Surrogate-model predictions

orthorhombic BaMgF₄(010) with a body-centered cubic Na(110) overlayer | ML-predicted r2SCAN+rVV10 (remark: this method failed a lab check: work of separation) | work of separation: 0.4 J/m²
orthorhombic GeSe(001) with a monoclinic Ga₂Se₃(010) overlayer | ML-predicted r2SCAN+rVV10 | work of separation: 0.4 J/m²
orthorhombic SrSn(001) with a hexagonal Ta₂GaC(0001) overlayer | ML-predicted r2SCAN+rVV10 | work of separation: 2.1 J/m²
Co(0001) on W-ended W2B(001) (CuAl2 structure) | ML-predicted r2SCAN+rVV10 (remark: this method has passed no lab check, and failed one on pairs that react) | work of separation: 5.6 J/m²
cubic Si(100) with a cubic K₂Se(111) overlayer | ML-predicted r2SCAN+rVV10 | work of separation: 0.6 J/m²
hexagonal SrPd₅(101̄0) with a tetragonal Sn(101) overlayer | ML-predicted r2SCAN+rVV10 | work of separation: 3.3 J/m²
scheelite-type CaWO₄(101) with a hexagonal ZrNi₃(101̄0) overlayer | ML-predicted r2SCAN+rVV10 (remark: this method failed a lab check: work of separation) | work of separation: 1.2 J/m²
Cmcm HfGe2(010) on Fm-3m Cu(111) | ML-predicted r2SCAN+rVV10 | work of separation: 2.9 J/m²